Surrogate-model predictions

theta-Al<sub>2</sub>O<sub>3</sub>, substitutional Fe on the Al site next to substitutional Zr on the Al site (FeAl–ZrAl) / ML-HSE06 / binding energy E<sub>b</sub> (energy released on pairing) for (Fe<sub>Al</sub>–Zr<sub>Al</sub>)<sup>-1</sup> from Fe<sub>Al</sub><sup>-1</sup> + Zr<sub>Al</sub><sup>0</sup>: 0.69 eV
4H-SiC [P6<sub>3</sub>mc], substitutional In on the Si site next to an interstitial vanadium atom / estimated HSE06 (remark: shallow levels aren't counted) / (+2/+1) thermodynamic transition level above the valence band edge: 1.01 eV
o-HfO<sub>2</sub> [Pca2<sub>1</sub>], substitutional Na on the Hf site next to a missing O atom (NaHf–VO) / ML-HSE06 / binding energy E<sub>b</sub> (energy released on pairing) for neutral pair from neutral constituents: 6.8 eV